zirconium carbosulfide [P63/mmc, #194], neutral zirconium vacancy, Zr-rich growth conditions; ML-r2SCAN; formation energy of the unrelaxed defect 4.97 eV
GaSrC3 [P6/mmm, #191], neutral gallium vacancy, Ga-rich growth conditions; ML-r2SCAN; formation energy of the unrelaxed defect 2.73 eV
Ta3Sc5N8 [R-3m, #166], neutral tantalum vacancy, Ta-rich growth conditions; ML-r2SCAN; formation energy of the unrelaxed defect 2.74 eV
Sc4PdN [P4/mcc], neutral Sc vacancy, Sc-rich; ML-r2SCAN; formation energy of the unrelaxed defect 2.84 eV
Ni3PtSi8 [Pm-3m, #221], neutral platinum vacancy, Pt-rich growth conditions; ML-r2SCAN; formation energy of the unrelaxed defect 3.99 eV
FeNbO4 [Cmcm, #63], neutral niobium vacancy, Nb-rich growth conditions; ML-r2SCAN; formation energy of the unrelaxed defect 18.0 eV
Ni2PIn2 [P63/mmc, #194], neutral phosphorus vacancy, P-rich growth conditions; ML-r2SCAN+rVV10; formation energy of the unrelaxed defect 2.63 eV
Ta8W [P-31m], neutral W vacancy, W-rich; ML-r2SCAN; formation energy of the unrelaxed defect 3.58 eV
MgAg2SiS4 [I-4, #82], neutral sulfur vacancy, S-rich growth conditions; ML-r2SCAN; formation energy of the unrelaxed defect 4.01 eV
YGeTe [P4/nmm], neutral Y vacancy, Y-rich; ML-r2SCAN; formation energy of the unrelaxed defect 5.4 eV
NbAu [P4/nmm], neutral Au vacancy, Au-rich; ML-r2SCAN; formation energy of the unrelaxed defect 1.45 eV
AlHfPt2 [Fm-3m, #225], neutral platinum vacancy, Pt-rich growth conditions; ML-r2SCAN; formation energy of the unrelaxed defect 1.55 eV